Estimated by a model fitted to DFT

Formula	Symmetry	System	Functional	Remark	Result
ferroelectric orthorhombic HfO2	-	first-neighbour pair formed by a single Ni atom replacing Hf and Al on the Hf sublattice	ML-HSE06	shallow levels aren't counted	-3/-4 charge-state transition energy above the VBM 5.15 eV
BAs	F-43m	vacancy-mediated titanium diffusion, zinc-blende, on B's site, paired with a vacancy of B, charge -4	ML-HSE06	-	migration barrier 3.81 eV
anatase (TiO2)	-	Be_Ti-La_Ti complex	ML-estimated HSE06	-	pair binding energy at total charge -3 0.3 eV
HfZrO4	Pc	C on Hf's site next to interstitial F, an ordered alloy	estimated HSE06	shallow levels aren't counted	0/-1 thermodynamic level (from VBM) 1.33 eV